monoclinic Lu2 O11 Te4 in C2/c, monoclinic / ML-DFT (r2SCAN) / Young's modulus (Y) 104 GPa
monoclinic Cu2 Mg1 S1 Si1 Te3 in Cm, monoclinic / ML-DFT (r2SCAN) / largest thickness-shear coupling k² 0.6 %